ML estimates for real and hypothetical materials.

With ML-r2SCAN, we obtain for MoAlGa (P3m1) an imaginary part of the relative permittivity at 633 nm of 14.7. Calculations on Hf9Zn3In2Ga3Au3 (No. 156) with ML-r2SCAN yield a localised surface plasmon Q factor (−ε1/ε2) for 633 nm light of 0.01. With ML-r2SCAN, we obtain for AgTiAsO6 (No. 9) an estimated band-gap deformation potential dE_g/d ln V of -0.92 eV. Calculations on C11H12ClNO3 (No. 2) (300 K) with ML-r²SCAN+rVV10 yield a thermal diffusivity of the lattice of 0.92 mm²/s. With ML-r2SCAN, we obtain for the Sr-Ga-Al compound Sr3Ga4Al2 (No. 12) a C66 of 36.6 GPa. Calculations on Sc2Pt3Ge2 (Pbam) with ML-r2SCAN yield a visible transmittance T_vis at a film thickness of 10 nm of 18.8 %. With ML-HSE06, we obtain for the strontium platinum fluoride Sr2PtF6 (No. 64) an estimated band-gap energy (incl. SOC) of 4.15 eV. Calculations on Sc2Au4ZnSn3 (P-4m2) with ML-r2SCAN yield a localised surface plasmon Q factor (−ε1/ε2) for 633 nm light of 0.05. With ML-r2SCAN, we obtain for BeZnSi2As4 (I-4) a universal anisotropic index of 0.39. Calculations on Ba2Y2Ni4Ru3H2 (No. 12) with ML-r2SCAN yield a mass per unit volume of 7.10 g/cc. With ML-HSE06+SOC, we obtain for In0.625Al0.0625Ga0.3125P/GaAs0.1875Sb0.8125 on In0.625Al0.375As(001) an estimated bandgap of GaAs0.1875Sb0.8125 of 0.622 eV. Calculations on CrCu7 (Fm-3m) with ML-r2SCAN yield an imaginary part of the dielectric constant due to interband transitions at 1.5 eV of 24.6. Calculations on Tl4Br3Cl (No. 22) with ML-r²SCAN+rVV10 shifted to the HSE06 gap yield a n∞ of 2.23. Calculations on the titanium gold scandium nitride Ti4AuScN2 (No. 191) with ML-r2SCAN yield a lowest-energy plasmon of 12.9 eV. With ML-r2SCAN, we obtain for Ca4GeSn (No. 199) a r2SCAN band gap before spin-orbit correction of 0.57 eV. Calculations on RbHg2F (Cmcm) with ML-r²SCAN+rVV10 yield a longitudinal speed of sound of 2.11 km/s.